{"formula": "Nb5Si3/AlN(0001) Schottky contact", "xc": "ML-r²SCAN with HSE06 band edges", "remark": "this method failed a lab check", "Schottky barrier height for electrons [eV]": 2.47}
{"formula": "YNi3/InAlAs2(001) Schottky contact", "xc": "ML-r²SCAN with HSE06 band edges", "remark": "this method failed a lab check", "Schottky barrier height for electrons [eV]": 0.20}
{"formula": "LaTe/AlGaN2(10-10) Schottky contact", "xc": "ML-r²SCAN with HSE06 band edges", "remark": "this method failed a lab check", "Schottky barrier height for electrons [eV]": 1.47}
{"formula": "TiSe on β-Ga2O3(-201)", "xc": "ML-r²SCAN with HSE06 band edges", "remark": "this method failed a lab check", "Schottky barrier height for electrons [eV]": -0.27}